Estimated by a model fitted to DFT

Rb2S(110)/MnF2(100) junction | ML-estimated r2SCAN+rVV10 | separation work: 0.74 J/m^2
I41/a SrMoO4(001) on Aem2 Bi2TeO5(100) | ML-estimated r2SCAN+rVV10 | separation work: 0.58 J/m^2